# Values estimated by a neural network for known or invented materials

We ran ML-r²SCAN+rVV10 on α-In2Se3 monolayer (octahedral In down)/Pd(111) and found that its unrelaxed work of separation is 1.6 J/m².

We ran ML-r²SCAN+rVV10 on SnO monolayer/CoSi2(111) and found that its unrelaxed work of separation is 1.2 J/m².

When h-BN monolayer/Ag(100) is calculated with ML-r²SCAN+rVV10, the unrelaxed work of separation is 0.4 J/m².

We ran ML-r²SCAN+rVV10 on Bi2Se3 monolayer/Tl(0001) and found that its unrelaxed work of separation is 0.5 J/m².

We ran ML-r²SCAN+rVV10 on monolayer PtTe2 on Sc(0001) and found that its unrelaxed work of separation is 2.3 J/m².

We ran ML-r²SCAN+rVV10 on ZrSe2 monolayer/In(001) and found that its unrelaxed work of separation is 0.5 J/m².

We ran ML-r²SCAN+rVV10 on monolayer BiOBr on Sn(101) and found that its unrelaxed work of separation is 0.3 J/m².

We ran ML-r²SCAN+rVV10 on MoTe2 monolayer/NbS2 and found that its unrelaxed work of separation is 0.4 J/m².

We ran ML-r²SCAN+rVV10 on HfS2 monolayer/HfSiS and found that its unrelaxed work of separation is 0.3 J/m².

We ran ML-r²SCAN+rVV10 on PdS2 monolayer/Td-MoTe2 and found that its unrelaxed work of separation is 0.3 J/m².

When SnO monolayer/Al(111) is calculated with ML-r²SCAN+rVV10, the unrelaxed work of separation is 0.5 J/m².

When WSSe monolayer (S side down)/Pd(100) is calculated with ML-r²SCAN+rVV10, the unrelaxed work of separation is 1.5 J/m².

When BiOBr monolayer/MoSi2(110) is calculated with ML-r²SCAN+rVV10, the unrelaxed work of separation is 0.5 J/m².

We ran ML-r²SCAN+rVV10 on MoSi2N4 monolayer/PtTe and found that its unrelaxed work of separation is 0.3 J/m².

We ran ML-r²SCAN+rVV10 on PtTe2 monolayer/Y(0001) and found that its unrelaxed work of separation is 2.1 J/m².